formula, space group, functional, predicted band-gap energy [eV]
Y4Pt2GeAs, "Pm, No. 6", ML-r2SCAN, 0.00